A fitted model's guesses for real and hypothetical materials.

intermetallic CaNiAl (space group #105); ML-r2SCAN meta-GGA; free-carrier plasma frequency: 4.23 eV
RbLuO4 (rubidium lutetium oxide) (space group #125); ML-r2SCAN+rVV10; ΔE_f: -2.08 eV/atom
WFeLaCaO6 (space group #7), neutral Fe-site vacancy, Fe-rich conditions; ML-r2SCAN meta-GGA; E_form: 0.15 eV
a-Si0.54Ba0.29B0.17O1.625; ML-r2SCAN+rVV10 (remark: a learned potential made the glass); ΔE_form: -3.03 eV/atom
scandium(III) selenide (space group #15), As incorporated on the Se sublattice; an ML model of the study of a defect (r2SCAN+rVV10, against HSE06's band edges) (remark: further charges may be stable); E_f(defect) at E_F = (E_V + E_C)/2 for the most favorable chemical potentials: 1.04 eV
CrB/ZnO(10-10) Schottky junction; ML-r2SCAN with HSE06 band edges (remark: this method failed a lab check); Schottky barrier Φ_n: -0.10 eV
Zr3Al3C5(0001) grown on RbAlF4(001); ML-r2SCAN+rVV10 (remark: this method failed a lab check); work of separation W_sep: 0.17 J/m^2
Fe2CoAl4 (space group C2/m); ML-r2SCAN meta-GGA; ΔE_f: -0.24 eV/atom
intermetallic Li2AuSn2 (space group #141); ML-GGA-PBEsol; predicted E_gap: 0.00 eV
InMo3N5 (indium molybdenum nitride) (space group #38); ML-r2SCAN meta-GGA; predicted E_gap: 0.00 eV
CsCuSe2 (cesium copper selenide) (space group #63), Ru incorporated on the Se sublattice, Δμ at the growth limit of lowest defect ΔH_f; ML-r2SCAN with HSE06 band edges (remark: further charges may be stable); E_form (E_F at midgap): 3.20 eV
Ge6H12Br2F4NiO2 (space group #2); ML-r2SCAN+rVV10; ΔE_f: -0.75 eV/atom
PtSbS (space group #198), (210) slab; ML-r2SCAN meta-GGA; E_ads of CO (r2SCAN): -1.03 eV
Ir (space group Fm-3m), dilute In solute; ML-r2SCAN meta-GGA; solution energy referenced to the solute's elemental chemical potential: 0.51 eV
LaZn4/c-BN(110) Schottky junction; ML-r2SCAN with HSE06 band edges (remark: this method failed a lab check); Schottky barrier Φ_n: 2.27 eV
Ni3Ge/ZnO(10-10) Schottky junction; ML-r2SCAN meta-GGA; γ_int: 1.54 J/m^2
AlAs/GaP heterojunction grown on In0.25Ga0.75P(001); ML-HSE06 + spin-orbit coupling (remark: this method failed a lab check); valence band offset ΔE_v (positive if lower in GaP): -0.08 eV
NbFe12Co3Ni32 (space group I-4m2); ML-r2SCAN meta-GGA; ΔE_f: -0.08 eV/atom
Ir(111)–Si3N4(10−10) (α-silicon nitride structure) interface; ML-r2SCAN+rVV10 (remark: this method failed a lab check); work of separation W_sep: 2.38 J/m^2
MnCo2Si3 (space group Cmmm); ML-r2SCAN meta-GGA; shear modulus of elasticity: 105 GPa
PdLaO2 (palladium lanthanum oxide) (space group #194), (10-10) slab; ML-r2SCAN meta-GGA; work function φ: 3.96 eV
a-Si0.66Al0.23Ti0.11OxNy (N/(N+O) = 0.07); ML-r2SCAN meta-GGA (remark: a learned potential made the glass); energy of formation per atom: -2.81 eV/atom
Ti5Si4(001)/cubic CdS(110) contact; ML-r2SCAN+rVV10 with HSE06 band edges (remark: this method failed a lab check); Schottky barrier Φ_n: 0.09 eV
AuAl2(111) contact to single-layer Bi2Se3; ML-r2SCAN+rVV10 with HSE06 band edges (remark: this method failed a lab check); Schottky barrier Φ_n: -0.89 eV